These calculated values have been blurred a little, so none is exact

| Crystal | Symmetry | System | Functional | Remark | Result |
|---|---|---|---|---|---|
| wurtzite GaN | P63mc | In_Ga-Ga_i pair | approximate HSE06 | - | complex binding energy, In_Ga(0) + Ga_i(+1) → In_Ga–Ga_i(+1) 0.1 eV |
| In2O3 | Ia-3 | Zn_i(+2), bixbyite | approximate HSE06 | - | activation energy for migration (in all three dimensions) 0.41 eV |
| rutile GeO2 | - | 1NN complex of the As-on-Ge substitution with the Si-on-Ge substitution | approximate HSE06 | - | neutral-state association energy -0.11 eV |
| zinc-blende GaP | - | vacancy of Ga next to a vacancy of P | approximate HSE06 | v_Ga can rearrange into a lower defect; v_P can rearrange into a lower defect | energy gain upon v_Ga(-3) + v_P(+1) → v_Ga–v_P(-2) 2.57 eV |
| monoclinic ZrO2 | P21/c | Cl on O's site next to interstitial O | approximate HSE06 | - | transition level above valence band (-1/-2) 5.31 eV |
| β-Si3N4 | P63/m | complex of substitutional C on the Si sublattice and O substituting for N | approximate HSE06 | some electrons of C_Si–O_N(-3) may be the host's own | location of ε(-2/-3) above the valence band edge 4.86 eV |
| HfZrO4 | Pc | C-on-O substitution paired with Sc on the Hf sublattice at nearest-neighbour distance, an ordered alloy | approximate HSE06 | the host may rearrange around C_O–Sc_Hf(+3) | +3/+2 level relative to the VBM 3.35 eV |
| zinc-blende ZnS | - | Mo atom at an interstitial site with charge 0 | approximate r2SCAN | At the highest saddle the closed shell isn't the lowest electronic state; If the spin changes on the way, to 4 unpaired electrons, the barrier in r2SCAN could be as low as 0.73 eV; If the spin changes on the way, to 4 unpaired electrons, the barrier in HSE06 could be as low as 0.77 eV; If the spin changes on the way, to 2 unpaired electrons, the barrier in r2SCAN in the smaller cell could be as low as 1.20 eV | migration barrier (in all three dimensions) 1.78 eV |
| bulk hexagonal BN | - | oxygen replacing a nitrogen atom paired with the nitrogen vacancy | approximate HSE06 | O_N–v_N(+1) has rearranged away from the named sites; O_N–v_N can rearrange into a lower defect | ε(+2/+1) above the valence band maximum 1.91 eV |
| BeO | P63mc | migration of interstitial chlorine, wurtzite, charge +1 | approximate r2SCAN | - | migration barrier (within the (0 0 1) plane) 1.82 eV |
| hafnon, HfSiO4 | - | single Hf vacancy and a single O vacancy side by side | approximate HSE06 | the host may rearrange around v_Hf–v_O(+3); v_Hf–v_O(+3) may not be converged; the host may rearrange around v_Hf–v_O(+2) | ε(+3/+2) referenced to the valence band edge 0.24 eV |
| θ-Al2O3 | - | Al monovacancy with Ga substituting for Al as its nearest neighbour | approximate HSE06 | Ga_Al–v_Al(-3) may not be converged; v_Al(-3) may not be converged | complex binding energy for total charge -3 0.25 eV |